A fitted model's guesses for real and hypothetical materials (not first-principles results).

ML-r²SCAN+rVV10 gives monoclinic LuSbS₄(011) (P2/m) (from the bulk band edges) an ionization potential of 6.31 eV.